Surrogate-model predictions for real and hypothetical materials:

[ML-r²SCAN+rVV10] CuCsF₄(510) [Cmc2₁, No. 36]: valence band maximum below the vacuum level = 8.0 eV
[ML-r2SCAN] Ti₂ThO₆(101̄1) [P3̄1m, No. 162]: valence band maximum below the vacuum level = 7.2 eV
[ML-r²SCAN+rVV10] CdMgTeSe(0001) [R3m, No. 160]: valence band maximum below the vacuum level = 5.6 eV
[ML-r²SCAN+rVV10] LaOF₂(101) [P1̄, No. 2]: valence band maximum below the vacuum level = 6.0 eV